Estimates from a network trained on simulations for materials that may not exist (not first-principles results)

compound; functional; remark; work of separation (WoS) [J m⁻²]
cubic LaRh2 (111) deposited on β-WP2 (111), lattice match 2; ML-r2SCAN+rVV10; this method failed a lab check; 3.14